{"compound": "In₀.₂₅Ga₀.₇₅As₀.₃₇₅P₀.₆₂₅/AlₓGa₁₋ₓAs (x = 0.8125) heterojunction (substrate: AlAs₀.₅P₀.₅(001))", "method": "ML-HSE06+SOC", "remark": "this method failed a lab check", "hole barrier from In₀.₂₅Ga₀.₇₅As₀.₃₇₅P₀.₆₂₅ into Al₀.₈₁₂₅Ga₀.₁₈₇₅As [eV]": 0.19}
{"compound": "NiZn2Co2", "space_group": "C2/c", "method": "ML-r²SCAN", "bulk modulus B0 [GPa]": 159}
{"compound": "hexagonal Ti₂AlC (0001)/cubic Fe (110)", "method": "ML-r²SCAN+rVV10", "remark": "this method failed a lab check", "separation work [J/m2]": 4.84}
{"compound": "(011) monoclinic P₂Ra₂S₆ surface", "space_group": "No. 14", "system": "from the bulk band edges", "method": "ML-r²SCAN", "ionisation energy [eV]": 5.62}